Machine-learning estimates, not calculations

Q: What does ML-estimated r²SCAN+rVV10 give for Fm-3m Pt(111) on Pa-3 MgTe2(100) (remark: this method failed a lab check: work of separation)?
A: The work of separation is 1.89 J m-2.

Q: What does ML-estimated r²SCAN+rVV10 give for P4/mmm Ca3BN3(110) on Pna21 MgGeN2(010)?
A: The work of separation is 1.5 J m-2.

Task: estimate the ML-estimated r²SCAN+rVV10 result for N-terminated antiperovskite-type Ti3AlN (001) with a K (110) overlayer (remark: this method has passed no lab check, and failed one on pairs that react).
Answer: work of separation 0.67 J m-2

Task: estimate the ML-estimated r²SCAN+rVV10 result for cubic GeTe (110) on a La2O2Te (103) substrate.
Answer: work of separation 0.54 J m-2

Q: What does ML-estimated r²SCAN+rVV10 give for NiSi2 (110) on a RuO2 (110) substrate?
A: The work of separation is 2.43 J m-2.

Q: What does ML-estimated r²SCAN+rVV10 give for rock salt-type KBr (001) with a Pt3Sn (111) overlayer (remark: this method failed a lab check: a work of adhesion's change between two substrates)?
A: The work of separation is 0.49 J m-2.

Q: What does ML-estimated r²SCAN+rVV10 give for TaNi2 (110) on a BaF2 (111) substrate (remark: this method failed a lab check: work of separation)?
A: The work of separation is 1.61 J m-2.

Task: estimate the ML-estimated r²SCAN+rVV10 result for Nb4O5 (100) on a Mo5Si3 (110) substrate.
Answer: work of separation 3.71 J m-2

Q: What does ML-estimated r²SCAN+rVV10 give for Cs (110) on a SrBi2O4 (100) substrate (remark: this method failed a lab check: work of separation)?
A: The work of separation is 0.26 J m-2.

Task: estimate the ML-estimated r²SCAN+rVV10 result for Ir3Si (001) on a Nb3Ge (111) substrate.
Answer: work of separation 5.07 J m-2

Task: estimate the ML-estimated r²SCAN+rVV10 result for CaCl2 (010) on a ScNiSb (110) substrate.
Answer: work of separation 1.18 J m-2

Task: estimate the ML-estimated r²SCAN+rVV10 result for P63/mmc Ti3AlC2(0001) on P4mm PbTiO3(100) (remark: this method failed a lab check: work of separation).
Answer: work of separation 3.24 J m-2

Q: What does ML-estimated r²SCAN+rVV10 give for Pm-3m ScAl3(110) on Fd-3m LaPt2(100)?
A: The work of separation is 2.92 J m-2.

Q: What does ML-estimated r²SCAN+rVV10 give for AlP (110) on a NdSF (001) substrate?
A: The work of separation is 0.66 J m-2.

Task: estimate the ML-estimated r²SCAN+rVV10 result for Co2B (101) on a Hf5Ge3 (0001) substrate.
Answer: work of separation 3.72 J m-2

Task: estimate the ML-estimated r²SCAN+rVV10 result for ThN (100) on a TbZn (111) substrate.
Answer: work of separation 2.15 J m-2